# Properties predicted by machine learning for possibly hypothetical materials

* Zn solute in Ru at 700 K: ML-r²SCAN ΔG_seg at grain boundaries -0.5 eV
* V solute in Ta at 400 K: ML-r²SCAN ΔG_seg at grain boundaries -0.3 eV